Compound & Space group & System & Method & Remark & E$_{CBM}$ - E(0/1−) [eV] \\
\hline
Ba$_2$SrTeO$_6$ & R$\bar{3}$ & C$_{Te}$ center & ML-r²SCAN with HSE06 band edges & further charges may be stable & 3.2 \\